Crystal & Symmetry & Method & ε$_s$ \\
\hline
rhombohedral AcBiCd$_2$O$_6$ & #146 & ML-r²SCAN & 17.0 \\
hexagonal Ca$_6$MnN$_5$ & #193 & ML-r2SCAN and PBEsol+U & 15.6 \\
orthorhombic K$_2$B$_4$O$_5$(OH)$_4$ & #29 & ML-r²SCAN & 5.66 \\
monoclinic YBi$_2$SbO$_6$ & #13 & ML-r2SCAN+U and HSE06 & 25.7 \\